Estimates for ideal, clean interfaces

When the cubic HfW₂(100)/Fe2P-type Pd₂Si(101̄0) interface is calculated with ML-estimated r2SCAN+rVV10, the separation work is 4.3 J/m².

When C2/m In2Ge2O7(110) on F-43m AlP(110) is calculated with ML-estimated r2SCAN+rVV10, the separation work is 1.8 J/m².